# Values estimated by a neural network

1. Sn3Ga5Ba2 (space group C2/c): ML-r²SCAN predicted band-gap energy 0.00 eV
2. Gd2In8PO16 (space group Fmm2): ML-r²SCAN shear modulus of elasticity 50 GPa
3. chalcopyrite MgGeAs2, Mg hopping between interstitial positions, ion charge: 2, path: the easiest: ML-r²SCAN on a learned potential's paths diffusion barrier 0.45 eV
4. La2YCuS5 (space group Pnma), (101) surface: ML-r²SCAN ionization potential (IP) 5.03 eV
5. Mo(110)/1L-PdSe2 contact: ML-r²SCAN+rVV10 unrelaxed W_sep 4.63 J/m2
6. HfP2Se6 (space group C2): ML-r²SCAN+rVV10 formation enthalpy -0.58 eV per atom
7. CaPb15Se16 (space group Im-3m): ML-HSE predicted band-gap energy 0.79 eV
8. AlP0.25As0.75/Ga0.875Al0.125P interface, pseudomorphic on InP(001): ML-HSE06 + SOC (remark: this method failed a lab check) hole barrier from the first layer into the second layer -0.32 eV